Compound	Functional	Interface energy [J/m²]
NiP3 on Cd2SeTe(001)	ML-r²SCAN	0.88
O-terminated diamond(100) contacted by Pt	ML-r²SCAN	0.66
HfNi2Ga on InGaP2(001)	ML-r²SCAN	0.25
AlGaSb2(110) contacted by ScNi2Ga	ML-r²SCAN	0.27
InAlAs2(110) contacted by HfRu	ML-r²SCAN	0.99
TiRe on GaN(10-10)	ML-r²SCAN	0.98
Ge(110) contacted by TiH2	ML-r²SCAN	1.08
Ta3Sn on Si(111)	ML-r²SCAN	0.43